Surrogate-model predictions

Q: What does ML-estimated hybrid DFT (HSE06) give for O at an interstitial site neighboring P at a substitutional site in cubic C in No. 227?
A: The association energy ((P$_\text{C}$–O$_\text{i}$)[-1] from P$_\text{C}$[+1] + O$_\text{i}$[-2], positive if bound) is 3.23 eV.

Task: estimate the ML-hybrid DFT (HSE06) result for In on Hf's site next to Mo on Hf's site in monoclinic HfO2 in P21/c.
Answer: association energy (neutral pair from neutral constituents, positive if bound) 2.98 eV

Q: What does surrogate hybrid DFT (HSE06) give for interstitial F next to interstitial Ni in 3C-SiC in F-43m (remark: shallow levels aren't counted)?
A: The charge-state transition level (-1/0) referenced to the VBM is 1.5 eV.

Task: estimate the ML-hybrid DFT (HSE06) result for diffusion of the Pt$_\text{Si}$-Va$_\text{Si}$ complex in Si (q = +2).
Answer: migration barrier 1.59 eV

Q: What does surrogate hybrid DFT (HSE06) give for Ge-site Ca neighboring O-site C in hexagonal GeO$_{2}$?
A: The association energy (E$_{F}$ at midgap, positive if bound) is 3.7 eV.

Q: What does surrogate hybrid DFT (HSE06) give for Zr-site Mn neighboring Zr-site Ge in monoclinic ZrO$_{2}$?
A: The association energy ((Ge$_\text{Zr}$–Mn$_\text{Zr}$)[0] from Ge$_\text{Zr}$[0] + Mn$_\text{Zr}$[0], positive if bound) is 0.18 eV.

Q: What does ML-predicted hybrid DFT (HSE06) give for Al-site Fe neighboring N-site C in AlN (remark: shallow levels aren't counted)?
A: The charge-state transition level (+1/+4) referenced to the VBM is 0.56 eV.

Q: What does estimated hybrid DFT (HSE06) give for H at an interstitial site neighboring Al-site Zr in theta-Al$_{2}$O$_{3}$?
A: The association energy ((Zr$_\text{Al}$–H$_\text{i}$)[-1] from Zr$_\text{Al}$[0] + H$_\text{i}$[-1], positive if bound) is 0.88 eV.

Q: What does surrogate hybrid DFT (HSE06) give for interstitial F next to interstitial O in alpha-quartz SiO2 in P3221 (remark: shallow levels aren't counted)?
A: The charge-state transition level (-3/-1) referenced to the VBM is 5.3 eV.

Task: estimate the surrogate hybrid DFT (HSE06) result for a vacant Se site neighboring W-site Zn in 2H-WSe$_{2}$.
Answer: association energy ((Zn$_\text{W}$–Va$_\text{Se}$)[-3] from Zn$_\text{W}$[-2] + Va$_\text{Se}$[-1], positive if bound) 0.42 eV

Q: What does estimated hybrid DFT (HSE06) give for Hf-site Si neighboring O-site S in monoclinic ordered Hf$_{0.5}$Zr$_{0.5}$O$_{2}$ in No. 7 (ordered alloy)?
A: The association energy ((S$_\text{O}$–Si$_\text{Hf}$)[+4] from S$_\text{O}$[+4] + Si$_\text{Hf}$[0], positive if bound) is 2.93 eV.

Q: What does estimated hybrid DFT (HSE06) give for H at an interstitial site neighboring Si-site S in zinc-blende Si$_{0.5}$Ge$_{0.5}$ in No. 216 (ordered alloy)?
A: The association energy (E$_{F}$ at the VBM, positive if bound) is 0.23 eV.

Q: What does ML-predicted hybrid DFT (HSE06) give for Al-site Zn neighboring La-site Ge in rhombohedral LaAlO$_{3}$ in No. 167 (remark: shallow levels aren't counted)?
A: The charge-state transition level (+1/+2) referenced to the VBM is 0.41 eV.

Task: estimate the estimated hybrid DFT (HSE06) result for As on Ca's site next to Mg on Ca's site in CaF2 in Fm-3m.
Answer: association energy ((As$_\text{Ca}$–Mg$_\text{Ca}$)[-3] from As$_\text{Ca}$[-3] + Mg$_\text{Ca}$[0], positive if bound) 0.39 eV

Task: estimate the surrogate hybrid DFT (HSE06) result for O at an interstitial site neighboring O at an interstitial site in ZnSe.
Answer: association energy ((O$_\text{i}$–O$_\text{i}$)[+1] from O$_\text{i}$[0] + O$_\text{i}$[+1], positive if bound) 0.47 eV

Task: estimate the ML-predicted hybrid DFT (HSE06) result for interstitial P diffusion in MgO (q = +1).
Answer: migration barrier 1.15 eV

Q: What does ML-estimated hybrid DFT (HSE06) give for N-site Si neighboring Ga-site Sb in GaN (remark: shallow levels aren't counted)?
A: The charge-state transition level (+1/+2) referenced to the VBM is 0.45 eV.

Task: estimate the estimated hybrid DFT (HSE06) result for Sn on La's site next to interstitial Cu in hexagonal La2O3 in P-3m1.
Answer: association energy ((Sn$_\text{La}$–Cu$_\text{i}$)[+2] from Sn$_\text{La}$[+1] + Cu$_\text{i}$[+1], positive if bound) 0.4 eV

Q: What does ML-predicted hybrid DFT (HSE06) give for Si at a substitutional site neighboring Cl at a substitutional site in Ge (remark: shallow levels aren't counted)?
A: The charge-state transition level (+1/+2) under the CBM is 0.56 eV.

Task: estimate the estimated hybrid DFT (HSE06) result for H at an interstitial site neighboring Ga-site Ta in GaAs.
Answer: association energy (neutral pair from neutral constituents, positive if bound) 1.42 eV

Task: estimate the ML-DFT (r2SCAN) result for interstitial B diffusion in bixbyite Y$_{2}$O$_{3}$ (q = -1).
Answer: migration barrier 1.79 eV

Q: What does ML-predicted hybrid DFT (HSE06) give for Fe on Ga's site next to Ti on Zn's site in InGaZnO4 in P2/m (an ordered alloy)?
A: The association energy ((Fe$_\text{Ga}$–Ti$_\text{Zn}$)[+2] from Fe$_\text{Ga}$[0] + Ti$_\text{Zn}$[+2], positive if bound) is 0.04 eV.

Task: estimate the ML-hybrid DFT (HSE06) result for Ca on In's site next to Se on O's site in bixbyite In2O3 in Ia-3.
Answer: association energy ((Ca$_\text{In}$–Se$_\text{O}$)[+3] from Ca$_\text{In}$[-1] + Se$_\text{O}$[+4], positive if bound) 2.3 eV

Task: estimate the surrogate hybrid DFT (HSE06) result for H at an interstitial site neighboring Sn-site Mg in rutile SnO$_{2}$ in No. 136 (remark: shallow levels aren't counted).
Answer: charge-state transition level (0/+1) under the CBM 2.19 eV